# A fitted model's guesses for real and hypothetical materials

Al0.5Ga0.5P0.5625Sb0.4375/Hg0.5Mg0.5S0.875Te0.125 heterojunction, coherently strained to (001)-oriented GaAs0.1875P0.8125 by ML-HSE06 + spin-orbit coupling (remark: this method failed a lab check) → conduction band lineup (Hg0.5Mg0.5S0.875Te0.125 measured from Al0.5Ga0.5P0.5625Sb0.4375) -0.52 eV